README: all listed values are machine-learned estimates of what the stated method would give and should not be cited as calculations or measurements. Some random noise has been added.

With ML-estimated HSE06, the binding energy for a pair of adjacent defects in BeO (P63mc) comprising a single Si atom replacing O and one As atom in place of a host O atom (remark: all defects neutral) is 2.8 eV.
In the ML-estimated HSE06 description of a complex of substitutional Cl on the P site and one Cu atom in an interstitial position at nearest-neighbour separation in GaP (remark: all defects neutral), the pair binding energy is about 0.18 eV.
For the Ir(111)/tetragonal zirconia-type HfO2(101) stack with 0.14 ML of Mn between the layers (remark: not checked against measurements), the relaxed work of separation expected from ML-estimated r2SCAN is 0.94 J/m2.
With ML-estimated r2SCAN, the interfacial segregation energy (energy at the preferred interface site, taking the semiconductor interior as zero) for a single Nb interstitial at the interface of Ga on Si(111) (remark: an idealized interface) is -2.2 eV.
In the ML-estimated HSE06 description of Si substituting for O with Sb on the O sublattice as its nearest neighbour in GeO2 (P42/mnm), the neutral complex binding energy is about -1.3 eV.
The ML-estimated HSE06 data give the neutral-pair binding energy for an extra Ru atom between lattice sites directly beside one Ga atom in place of a host Ca atom in fluorite CaF2 as 2.3 eV.
Modelling the V_Ge defect in SiGe, ordered as zinc blende (the real alloy is random) after capturing interstitial Cu with ML-estimated HSE06, one finds that the association energy (energy released on pairing, with all species neutral) is 3.0 eV.
Evaluating the pairwise binding energy for the nearest-neighbour configuration of Se substituting for S and Mg substituting for Mo in monolayer MoS2 (remark: all defects neutral) with ML-estimated HSE06 gives about 0.6 eV.
Within the ML-estimated r2SCAN approximation, the solute segregation energy (energy with the dopant at its preferred interface site less that with it in the semiconductor) for As on a host lattice site at the junction of Mo2C and SiGe(001) (remark: an idealized interface) takes the value -0.97 eV.
The ML-estimated HSE06 value of the pairing energy (isolated neutral defects minus neutral pair, positive if bound) for substitutional B adjacent to a single Pt interstitial in germanium is 0.7 eV.
At the ML-estimated HSE06 level, the trapping energy (energy released when the neutral cluster binds one more neutral interstitial) for a monovacancy with two Sb substituted in its first shell in Si with one Ag atom in an interstitial position attached is 2.9 eV.
With exchange and correlation described by ML-estimated r2SCAN, the segregation energy (dopant energy at the best interface site minus that inside the semiconductor) for the Mo_i defect in the interfacial region of amorphous ErLaO3/Si(001) (remark: an idealized interface; a learned potential made the glass) is about -3.72 eV.
System: an interstitial Hf atom and the Ni-on-Ge substitution on neighbouring sites in SiGe (F-43m); functional: ML-estimated HSE06; binding energy (neutral pair relative to its separate neutral parts, positive if bound): 2.31 eV.
In the case of silicon with the Br-on-Si substitution sitting right next to Br on a host lattice site, the association energy (energy released on pairing, with all species neutral) from ML-estimated HSE06 is 2.90 eV.
System: Mo at an interstitial site immediately neighbouring Se at a site normally held by O in monoclinic HfO2; functional: ML-estimated HSE06; binding energy (separated minus paired, all defects neutral): about 0.6 eV.
